Learned estimates of DFT results:

[ML-DD-RSH-CAM] silicon diarsenide (Pbam), gallium-on-arsenic substitution (remark: further charges may be stable): transition level ε(−/0) measured down from the CBM = 0.75 eV
[ML-r²SCAN with HSE06 band edges] ordered Ga0.25In0.75P (P-43m), phosphorus antisite on the gallium site (remark: further charges may be stable): transition level ε(−/0) measured down from the CBM = 0.01 eV
[ML-r²SCAN with HSE06 band edges] Ca1 N2 Zr1 (P4/nmm), carbon-on-nitrogen substitution (remark: further charges may be stable): transition level ε(−/0) measured down from the CBM = 1.34 eV
[ML-HSE06] Bi2 O11 Te4 (P2_1/c), nitrogen-on-tellurium substitution (remark: further charges may be stable): transition level ε(−/0) measured down from the CBM = 2.82 eV
[ML-HSE06] As2 Ba1 (Pc), germanium-on-arsenic substitution (remark: further charges may be stable): transition level ε(−/0) measured down from the CBM = 0.52 eV
[ML-r²SCAN with HSE06 band edges] Al1 Ga1 Se6 Zn3 (R3), zinc vacancy (remark: further charges may be stable): transition level ε(−/0) measured down from the CBM = 1.69 eV
[ML-DD-RSH-CAM] HgSn3S4 (P-43m), S vacancy (remark: further charges may be stable): transition level ε(−/0) measured down from the CBM = 0.34 eV
[ML-r²SCAN with HSE06 band edges] Ca10(O2)(PO4)6 (P-3), O vacancy (remark: further charges may be stable): transition level ε(−/0) measured down from the CBM = 1.27 eV
[ML-r²SCAN+rVV10 with HSE06 band edges] BiF5 (I4/m), V on Bi's site (remark: further charges may be stable): transition level ε(−/0) measured down from the CBM = 0.48 eV
[ML-r²SCAN+rVV10 with HSE06 band edges] TeSe (P1), N on Se's site (remark: further charges may be stable): transition level ε(−/0) measured down from the CBM = 0.74 eV
[ML-HSE06] Ag1 Al2 Cu1 Te4 (I-4), manganese-on-tellurium substitution (remark: further charges may be stable): transition level ε(−/0) measured down from the CBM = 1.31 eV
[ML-DD-RSH-CAM] C8H16O4 (I4), O vacancy (remark: further charges may be stable): transition level ε(−/0) measured down from the CBM = 1.96 eV
[ML-r²SCAN with HSE06 band edges] Cu1 Ge1 P1 S1 (R3m), bromine-on-sulfur substitution (remark: further charges may be stable): transition level ε(−/0) measured down from the CBM = 0.07 eV
[ML-HSE06] Y3LuO6 (Cmc21), Y vacancy (remark: further charges may be stable): transition level ε(−/0) measured down from the CBM = 4.20 eV
[ML-r²SCAN with HSE06 band edges] Be3 Cd1 Se4 (P-43m), lithium-on-beryllium substitution (remark: further charges may be stable): transition level ε(−/0) measured down from the CBM = 3.13 eV
[ML-HSE06] magnesium zirconate (Pbca), magnesium vacancy (remark: further charges may be stable): transition level ε(−/0) measured down from the CBM = 4.75 eV
[ML-r²SCAN with HSE06 band edges] MoN2 (Fd-3m), La on Mo's site (remark: further charges may be stable): transition level ε(−/0) measured down from the CBM = 0.78 eV
[ML-r²SCAN+rVV10 with HSE06 band edges] Bi1 Sc1 Te3 (R3m), lead-on-bismuth substitution (remark: further charges may be stable): transition level ε(−/0) measured down from the CBM = 1.28 eV
[ML-r²SCAN+rVV10 with HSE06 band edges] In2 O5 (I4/m), nitrogen-on-oxygen substitution (remark: further charges may be stable): transition level ε(−/0) measured down from the CBM = 0.69 eV
[ML-HSE06] MgGeSb2 (I-42d), Li on Mg's site (remark: further charges may be stable): transition level ε(−/0) measured down from the CBM = 0.98 eV
[ML-HSE06] Al2 Ge2 O7 (C2/c), platinum-on-germanium substitution (remark: further charges may be stable): transition level ε(−/0) measured down from the CBM = 1.74 eV
[ML-r²SCAN+rVV10 with HSE06 band edges] Ga1 Se2 (P1), nitrogen-on-selenium substitution (remark: further charges may be stable): transition level ε(−/0) measured down from the CBM = 0.97 eV
[ML-DD-RSH-CAM] sperrylite (platinum diarsenide), carbon-on-arsenic substitution (remark: further charges may be stable): transition level ε(−/0) measured down from the CBM = 0.55 eV
[ML-HSE06] ordered Mg0.25Hg0.75Te (P-43m), cobalt-on-mercury substitution (remark: further charges may be stable): transition level ε(−/0) measured down from the CBM = 0.01 eV